Estimated by a model fitted to DFT

[ML-predicted hybrid DFT (HSE06)] anatase titanium dioxide, P–vacancy pair moving on the O sublattice, singly positive: migration barrier = 2.11 eV
[ML-DFT (r2SCAN)] bulk 2H-molybdenum disulfide, interstitial Sc diffusion, triply positive: migration barrier = 1.35 eV